Machine-learning estimates:

ML-DFT (r2SCAN) predicts that Hf2NiZr3 (space group Cm) has an elastic stiffness constant C<sub>66</sub> of 37.7 GPa.
ML-DFT (r2SCAN) gives Ir2In5 (space group C2/c) an elastic stiffness constant C<sub>66</sub> of 39.6 GPa.